Estimates, from a fitted model

For each compound: ML-estimated volume per atom [Å³ per atom]; ML-estimated Debye temperature [K]
Ce2Ti2O5Se2 = 16.12 333
H<sub>2</sub>Mg<sub>2</sub>O<sub>3</sub> = 8.58 638
Sr<sub>3</sub>BAsO<sub>3</sub> = 19.59 335
RbSb<sub>2</sub>Br<sub>7</sub> = 34.7 118
Cs<sub>3</sub>NdP<sub>2</sub>O<sub>8</sub> = 17.93 281
hexagonal HoRh<sub>3</sub>O<sub>2</sub> [P6/mmm, no. 191] = 13.23 340
Sc<sub>6</sub>SnTe<sub>1.6</sub>Se<sub>0.4</sub> = 23.2 296
ZnH<sub>4</sub>O<sub>4</sub>Br<sub>2</sub>N<sub>2</sub> = 13.50 217
orthorhombic Si<sub>3</sub>H<sub>3</sub>I<sub>3</sub>N<sub>2</sub> [Pmmn, no. 59] = 23.4 169
GdCuP = 18.26 340
NiLi<sub>10</sub>S<sub>2</sub>C<sub>4</sub>O<sub>8</sub> = 11.79 453
Li<sub>0.9</sub>Na<sub>0.1</sub>InS<sub>2</sub> = 22.7 278
Cu<sub>2</sub>Hg<sub>2</sub>SeBr<sub>7</sub>Cl = 28.4 122
Cu<sub>2</sub>SbP<sub>2</sub>S<sub>7</sub> = 22.0 233
Cu<sub>0.01</sub>Au<sub>0.99</sub>AsH<sub>2</sub>S<sub>4</sub> = 19.28 176
Ti<sub>4</sub>SbC<sub>2</sub>S<sub>2</sub>N<sub>3</sub> = 13.68 430
AlAs<sub>2</sub>H<sub>5</sub>O<sub>7</sub> = 10.91 355
In2CuGe4O12 = 12.82 421
RbAlAs2H2O8 = 12.93 373
Sc<sub>2</sub>Ga<sub>2</sub>Pb = 20.6 285
Y<sub>6</sub>ErSc<sub>5</sub>B<sub>4</sub>O<sub>24</sub> = 11.88 552
BaY1.98Gd0.02CuO5 = 13.68 428
Mg<sub>3</sub>Cr<sub>4</sub>InO<sub>12</sub> = 10.05 625
MgH<sub>8</sub>Si<sub>4</sub>TeClO = 16.45 242
BaCaTm<sub>2</sub>B<sub>4</sub>O<sub>11</sub> = 12.02 427
orthorhombic Y<sub>2</sub>FeB<sub>10</sub> [Pbam, no. 55] = 9.46 877
AsAu3 = 18.12 149
Cs<sub>1.88</sub>Rb<sub>0.12</sub>KScCl<sub>6</sub> = 32.0 194
Sm<sub>2</sub>Al<sub>4</sub>Si<sub>4</sub>O<sub>17</sub> = 12.88 555
PdPB = 12.38 430
Ti<sub>2</sub>Ga<sub>24</sub>Ir<sub>6</sub>Se<sub>9</sub> = 18.68 251
ordered Rb<sub>1.5</sub>Li<sub>0.5</sub>MoO<sub>4</sub> = 18.53 233